Machine-learning estimates, not calculations

## SiTe2(0001) [P-3m1]/NaInS2(10-11) [R-3m] interface
ML-estimated r2SCAN+rVV10 results
remark: this method failed a lab check: work of separation
work of separation: 0.2 J/m²

## Ba3SnO(111) [Pm-3m]/ZrTe2(0001) [P-3m1] interface
ML-estimated r2SCAN+rVV10 results
work of separation: 1.3 J/m²